Machine-learning estimates, not calculations

ML-predicted r2SCAN+rVV10 run on vanadium(110)–tantalum hemicarbide (01−12) interface (remark: this method has passed no lab check, and failed one on pairs that react) finished: work of separation = 4.63 J/m²
ML-predicted r2SCAN+rVV10 run on CuAu(001)/bismuth ruthenate (100) finished: work of separation = 2.02 J/m²